formula	symmetry	theory	remark	result
YPtAg11	C2/m	ML-r²SCAN	-	total solar absorptance of an opaque surface 26.7 %
Sr4SbPO	I4mm	ML-r²SCAN+rVV10 and r²SCAN	-	longitudinal e_max 0.63 C/m2
interface between ZrB12 and Ge (001)	-	ML-r²SCAN with HSE06 band edges	this method failed a lab check	p-type SBH 0.15 eV
SrIn2SnO6	R3	ML-r²SCAN	-	electron effective mass along the c axis 0.272 m₀
V (110)/C40-structured TaSi2 (11−21)	-	ML-r²SCAN+rVV10	-	separation between the metal and substrate slabs 1.86 Å
Ga2CuTe4	I-42m	ML-r²SCAN	-	interband ε2 at 3 eV 6.72
Cr5O8	P312	ML-r²SCAN+rVV10	-	ρ 5.14 g/cm3
AlNaP4O12	C2/m	ML-r²SCAN	-	birefringence magnitude 0.021
MgAg3Cs3Br8	R-3m	ML-r²SCAN+rVV10	-	effective mass of holes in the a–b plane 2.75 m₀
BaSrAg2Bi2Sb2	F-43m	ML-r²SCAN+rVV10	-	interband ε2 at 5 eV 6.76
V2LuS2O10	Fm-3m	ML-r²SCAN+U shifted to the HSE06 gap	-	estimated E_onset − Eg 0.160 eV
MoInZnF6	P-31c	ML-r²SCAN+U	-	ΘCW -2 K
Pd2V3Ti3	Pmm2	ML-r²SCAN	-	DOS at the Fermi level 0.72 per eV per atom
MgPb3O4	Cmmm	ML-r²SCAN	-	C66 18.9 GPa
Bi4HgCd3Sr2	C2/m	ML-r²SCAN+rVV10	-	magnetic moment 0.000 Bohr magnetons per atom
Ti3SCl7	Pban	ML-r²SCAN+U+rVV10	-	magnetic moment 0.074 Bohr magnetons per atom